Neural-network predictions for known or invented materials (not first-principles results)

ML-r2SCAN+rVV10 with HSE06 band edges predicts that the monoclinic ditellurium pentoxide (001)/trigonal calcium magnesium nitride (10-11) heterointerface has a VBO (Te2O5 − CaMg2N2) of -2.31 eV.
ML-r2SCAN+rVV10 with HSE06 band edges gives Pa-3 MgSe2(100) on P-3m1 BaMg2As2(0001) a VBO (MgSe2 − BaMg2As2) of -0.72 eV.
ML-r2SCAN+rVV10 with HSE06 band edges gives the ferroelectric orthorhombic zirconia (100)/trigonal CaCd2As2 (0001) heterointerface a VBO (ZrO2 − CaCd2As2) of -4.20 eV.
ML-r2SCAN+rVV10 with HSE06 band edges gives the cubic gallium nitride (110)/rhombohedral ScAlCO (01-12) heterointerface a VBO (GaN − ScAlCO) of -2.25 eV.
ML-r2SCAN+rVV10 with HSE06 band edges gives Fm-3m SrO(100) on P3121 Te(10-10), fit 2 a VBO (SrO − Te) of -1.49 eV.
ML-r2SCAN+rVV10 with HSE06 band edges gives the trigonal calcium iodide (0001)/tetragonal strontium peroxide (001) heterointerface, lattice match 2 a VBO (CaI2 − SrO2) of -0.81 eV.
ML-r2SCAN+rVV10 with HSE06 band edges predicts that the tetragonal thorium oxyselenide (001)/cubic indium phosphide (100) heterointerface has a VBO (ThOSe − InP) of -0.92 eV.
ML-r2SCAN+rVV10 with HSE06 band edges gives the cubic potassium hexachloropalladate(IV) (111)/orthorhombic LaAsTe (101) heterointerface a VBO (K2PdCl6 − LaAsTe) of -1.86 eV.
ML-r2SCAN+rVV10 with HSE06 band edges gives the tetragonal strontium hydride chloride (001)/cubic rubidium iodide (100) heterointerface a VBO (SrHCl − RbI) of -0.39 eV.
ML-r2SCAN+rVV10 with HSE06 band edges predicts that the orthorhombic SrGa2Te4 (010)/tetragonal Ba2ZnN2 (101) heterointerface, lattice match 4 has a VBO (SrGa2Te4 − Ba2ZnN2) of -0.32 eV.
ML-r2SCAN+rVV10 with HSE06 band edges predicts that Im-3 IrP3(100) on P4/nmm LaCuOSe(102) has a VBO (IrP3 − LaCuOSe) of 1.06 eV.
ML-r2SCAN+rVV10 with HSE06 band edges predicts that the cubic cadmium telluride (110)/zircon-type terbium vanadate (100) heterointerface (remark: 4f levels left out) has a VBO (CdTe − TbVO4) of 3.32 eV.
ML-r2SCAN+rVV10 with HSE06 band edges gives the triclinic HZO (001) [baddeleyite (001)]/tetragonal HgCdTe2 (001) [zincblende (100)] heterointerface a VBO (HfZrO4 − HgCdTe2) of -3.04 eV.
ML-r2SCAN+rVV10 with HSE06 band edges predicts that Pnnm RuSb2(010) on Fd-3m Ge(111) has a VBO (RuSb2 − Ge) of -0.70 eV.
ML-r2SCAN+rVV10 with HSE06 band edges gives Pm-3m SrTiO3(110) on Pnma BaCu2S2(001) a VBO (SrTiO3 − BaCu2S2) of -2.44 eV.
ML-r2SCAN+rVV10 with HSE06 band edges gives the tetragonal AlGaAs2 (100) [zincblende (110)]/cubic lanthanum aluminate (100) heterointerface a VBO (AlGaAs2 − LaAlO3) of 3.36 eV.